Approximate values from a learned model (not calculations):

ML-DFT (r2SCAN) gives glassy Fe–Co–B (57 at.% Fe, 31 at.% Co and 12 at.% B) (remark: a learned potential made the glass; the modulus is about 15% above a fully relaxed glass's) a Young's modulus of 163 GPa.
ML-HSE06 with spin–orbit coupling predicts that the Ga₀.₆₂₅In₀.₃₇₅As/GaAs heterojunction, coherently strained to (001)-oriented InP (remark: this method failed a lab check) has a hole barrier from the first layer into the second of -0.12 eV.